At the ML-r2SCAN shifted to the HSE06 gap level, hexagonal Cs2Mo3O9(SeO3) in P6_3, #173 shows a Abbe number of 19.
At the ML-r2SCAN with HSE06 band edges level, a C_P center in triclinic RuP3 in P-1, #2 (in the growth limit that most favours this defect) (remark: further charges may be stable) shows a formation energy with Fermi level at valence band top (charge -1) of 3.0 eV.